ML-r²SCAN gives the (11-20) surface of Sn5Au4Si in P63mc a workfunction of 4.44 eV.
ML-r²SCAN gives a Be gate on a-ZrO2, with 7 interfacial O atoms per nm² (remark: a learned potential made the glass) a rigid work of separation of 3.45 J/m^2.
ML-HSE06 + spin-orbit coupling gives an AlAs1−xPx (x = 0.1875)/AlAs heterostructure on GaAs(110) (remark: this method failed a lab check) a valence band offset Ev(AlAs0.8125P0.1875) − Ev(AlAs) of -0.07 eV.
ML-r²SCAN predicts that Ta3Ir on amorphous HfSiO4 (remark: a learned potential made the glass; this method failed a lab check) has a WF_eff of 4.16 eV.